Machine-learning estimates, not calculations

At the ML-estimated r2SCAN+rVV10 level, Fm-3m Co2FeAl(110) on P21/m Bi2In4S9(100) (remark: this method failed a lab check: work of separation) shows an ideal work of separation (W_sep) of 1.3 J m-2.

At the ML-estimated r2SCAN+rVV10 level, P63/mmc Pt2Si3(0001) on P-3m1 Ho2O2Se(01-11) (remark: this method failed a lab check: work of separation) shows an ideal work of separation (W_sep) of 1.6 J m-2.

At the ML-estimated r2SCAN+rVV10 level, hexagonal La (0001)/SrCl2 (111) (remark: this method failed a lab check: work of separation) shows an ideal work of separation (W_sep) of 0.4 J m-2.

At the ML-estimated r2SCAN+rVV10 level, P42/mnm IrO2(101) on P6/mmm LaGa2(0001) shows an ideal work of separation (W_sep) of 4.2 J m-2.

At the ML-estimated r2SCAN+rVV10 level, Ca2PI (0001)/MgB4 (100) shows an ideal work of separation (W_sep) of 0.3 J m-2.

According to ML-estimated r2SCAN+rVV10, Er (0001)/HoHg (110) has an ideal work of separation (W_sep) of 2.3 J m-2.

According to ML-estimated r2SCAN+rVV10, LuRh2 (110)/TaN (10-11) [P-62m] has an ideal work of separation (W_sep) of 3.6 J m-2.

According to ML-estimated r2SCAN+rVV10, Nb3Ge (100)/Cd (0001) has an ideal work of separation (W_sep) of 2.1 J m-2.

According to ML-estimated r2SCAN+rVV10, Cs2SnCl6 (111)/Rb2SnCl6 (111) has an ideal work of separation (W_sep) of 0.3 J m-2.

According to ML-estimated r2SCAN+rVV10, CuAlS2 (110)/cubic CdSe (110) has an ideal work of separation (W_sep) of 0.4 J m-2.

According to ML-estimated r2SCAN+rVV10, CuAu (110)/BaZrO3 (100) (remark: this method failed a lab check: work of separation) has an ideal work of separation (W_sep) of 1.1 J m-2.

According to ML-estimated r2SCAN+rVV10, BaSnF6 (01-12)/CdSnAs2 (110) has an ideal work of separation (W_sep) of 0.4 J m-2.